Formula; Space group; Theory; Remark; Result
EuGaSiAg2; P2/m; ML-r2SCAN meta-GGA; -; modulus of rigidity 37.2 GPa
amorphous W93Ta7 oxide; -; ML-r²SCAN+rVV10; a learned potential made the glass; Young's modulus 41.0 GPa
bilayer Nb3Br8; -; ML-r²SCAN+rVV10; this method failed a lab check; ideal work of separation 0.235 J/m^2
ZrC–Ga2AsP(001) interface; -; ML-r2SCAN meta-GGA; -; interfacial energy 0.26 J/m^2